Estimated by a model fitted to DFT

At the surrogate HSE06 level, the Cu-Mo pair (Cu_i–Mo_Ga) in wurtzite GaN (No. 186) (remark: shallow levels aren't counted) shows a trap depth E_c − E_t (+/0) of 0.37 eV.

According to surrogate r2SCAN, migration of the I interstitial in corundum Al2O3 (q=+1) has a migration barrier of 1.78 eV.

According to ML-HSE06, the Ti-Se pair (TiGa–SeAs) in ZB GaAs has a pairing energy (positive = bound) for Se_As^+ + Ti_Ga^0 -> (Se_As–Ti_Ga)^+ of 0.16 eV.

According to estimated HSE06, the Na-F pair (NaAl–FAs) in zinc-blende AlAs (No. 216) has a pairing energy (positive = bound) for F_As^2+ + Na_Al^2- -> (F_As–Na_Al)^0 of 2.85 eV.

At the ML-estimated r2SCAN level, Al-vacancy-assisted migration of Al-site Ni in wurtzite AlN (q=-2) shows a migration barrier of 2.57 eV.

According to ML-estimated HSE06, the Sc-Be pair (ScSi–BeC) in 4H-SiC has a pairing energy (positive = bound) for Be_C^+ + Sc_Si^0 -> (Be_C–Sc_Si)^+ of 1.8 eV.

According to estimated HSE06, Ge on B's site next to interstitial H in cubic BAs (F-43m) has a pairing energy (positive = bound) for E_F at midgap of 0.69 eV.

According to ML-HSE06, the Sn-La pair (SnIn–LaIn) in bixbyite In2O3 (remark: shallow levels aren't counted) has a trap level E_t − E_v (2+/+) of 0.14 eV.

At the ML-predicted HSE06 level, a vanadium interstitial neighboring a substitutional C dopant in diamond cubic Si (No. 227) shows a pairing energy (positive = bound) for C_Si^0 + vanadium_i^0 -> (C_Si–vanadium_i)^0 of 0.26 eV.

According to ML-predicted HSE06, Al on Ge's site next to In on Ge's site in α-quartz GeO2 (P3121) has a pairing energy (positive = bound) for E_F at midgap of -0.77 eV.

According to ML-HSE06, the Ti-Mn pair (TiZr–MnZr) in monoclinic ZrO2 (remark: shallow levels aren't counted) has a trap level E_t − E_v (-/2-) of 2.84 eV.

At the ML-HSE06 level, C on Hf's site next to Te on O's site in monoclinic HfO2 (P21/c) shows a pairing energy (positive = bound) for C_Hf^0 + Te_O^6+ -> (C_Hf–Te_O)^6+ of 3.94 eV.